Surrogate-model predictions

At the ML-estimated r2SCAN+rVV10 level, Fm-3m HoS(100) on Fm-3m BaO(100) (remark: this method failed a lab check: work of separation) shows an interface separation energy of 1.43 J m⁻².